{"formula": "Ca6AsTe3Se2", "sg": "#12", "xc": "ML-r2SCAN+rVV10", "plasma energy [eV]": 1.8}
{"formula": "GaHf2Gd2", "sg": "#71", "xc": "ML-DFT (r2SCAN)", "plasma energy [eV]": 2.9}
{"formula": "Mo2Ti", "sg": "#139", "xc": "ML-DFT (r2SCAN)", "plasma energy [eV]": 6.1}
{"formula": "Au2Ag2ZnAl3Ba2", "sg": "#115", "xc": "ML-DFT (r2SCAN)", "plasma energy [eV]": 4.3}
{"formula": "Mg3Sc2Al20Zn5", "sg": "P1", "xc": "ML-DFT (r2SCAN)", "plasma energy [eV]": 4.6}
{"formula": "Pd2ZnV2Ti2Sc", "sg": "#8", "xc": "ML-DFT (r2SCAN)", "plasma energy [eV]": 1.9}
{"formula": "Co5Cr15Si12", "sg": "#216", "xc": "ML-DFT (r2SCAN)", "plasma energy [eV]": 1.3}
{"formula": "V2TaRh", "sg": "P4/mmm", "xc": "ML-DFT (r2SCAN)", "plasma energy [eV]": 4.2}
{"formula": "PtPd4Fe6Zn", "sg": "#2", "xc": "ML-DFT (r2SCAN)", "plasma energy [eV]": 5.3}
{"formula": "Sb3Ni2Ag", "sg": "#123", "xc": "ML-DFT (r2SCAN)", "plasma energy [eV]": 5.5}
{"formula": "Au3RhCuTl3Al4", "sg": "#6", "xc": "ML-DFT (r2SCAN)", "plasma energy [eV]": 5.0}
{"formula": "AlNi2Ti4Ge4", "sg": "#12", "xc": "ML-DFT (r2SCAN)", "plasma energy [eV]": 2.0}
{"formula": "Ti2V2Pd", "sg": "I4/mmm", "xc": "ML-DFT (r2SCAN)", "plasma energy [eV]": 3.5}
{"formula": "In4CoSr", "sg": "#51", "xc": "ML-DFT (r2SCAN)", "plasma energy [eV]": 2.9}
{"formula": "MnW4V5", "sg": "#123", "xc": "ML-DFT (r2SCAN)", "plasma energy [eV]": 5.5}
{"formula": "ordered Ga0.625In0.125Al0.25", "sg": "#139", "xc": "ML-DFT (r2SCAN)", "plasma energy [eV]": 9.8}